Surrogate-model predictions

* monoclinic HfO2 (P21/c), As atom occupying a Hf site paired with substitutional F on the O sublattice: ML-estimated HSE06 energy lowering upon pairing, As_Hf(-1) + F_O(+1) → As_Hf–F_O(0) 0.53 eV
* 4H-SiC, Be substituting for Si paired with substitutional Sb on the Si sublattice: surrogate HSE06 (remark: shallow levels aren't counted) 0/-1 level, VBM-referenced 0.71 eV